Properties predicted by machine learning for materials that may not exist.

Calculations on H2NbF8 in P-1 with ML-r2SCAN+rVV10 yield a Debye velocity of 1.7 km/s.
Calculations on ScIr₃Si₇ in R3̄c, #167 with ML-r2SCAN yield a volume of 15 Å³/atom.
Calculations on P4/mcc TaTe4(100) on Fm-3m TbTe(100) with ML-r2SCAN+rVV10 yield a work function difference (film minus the substrate) of 1.6 eV.
Calculations on SrYV₂In₂FeO₁₁ in Cmm2, #35 with ML-r2SCAN+U yield an estimated derivative of the smallest direct gap with respect to ln V of 1.2 eV.
With ML-r2SCAN, we obtain for Hf₄PtAu₂Si in Amm2, #38 a density of states at the Fermi energy of 0.60 per eV per atom.
With ML-r2SCAN+U, we obtain for NaCoSeO₄ in P2₁/c, #14 a max. phonon frequency of 873 cm⁻¹.
With ML-r2SCAN, we obtain for Ca₂Rh₂Cu₂As₃ in I4̄m2, #119 a universal elastic anisotropy (AU) of 0.4.
Calculations on Ag3LuCl6 in R-3 with ML-r2SCAN shifted to the HSE06 gap yield a n⊥c (λ = 589 nm) of 1.9.
Calculations on Fe₂O(VO₄) in Ima2, #46 with ML-r2SCAN+U yield an effective hole mass for density of states calculations of 9 m_e.
With ML-r2SCAN, we obtain for Pa₅Ge₂O₁₂ in C2/m, #12 a bandgap calculated with spin–orbit coupling (SOC) of 0.0 eV.
With ML-r2SCAN, we obtain for TiNb₁₄In in P4/mmm, #123 a universal elastic anisotropy (AU) of 0.7.
Calculations on Ca₃Al₈ZnS₁₆ in Cm, #8 with ML-PBE0 yield a magnetic moment per atom of 0.00 μ_B/atom.